* Ru(0001) on top of MoB2(01−12): ML-r2SCAN+rVV10 (remark: this method failed a lab check) reversible work per unit area to separate the interface into two free surfaces 4.29 J/m^2
* CuPd(110) on top of HfSi2(101): ML-r2SCAN+rVV10 (remark: this method failed a lab check) reversible work per unit area to separate the interface into two free surfaces 3.62 J/m^2
* V(110) on top of Pt2Si(101): ML-r2SCAN+rVV10 (remark: this method failed a lab check) reversible work per unit area to separate the interface into two free surfaces 4.20 J/m^2
* Ta(110) on top of HfC(110): ML-r2SCAN+rVV10 (remark: this method failed a lab check) reversible work per unit area to separate the interface into two free surfaces 5.15 J/m^2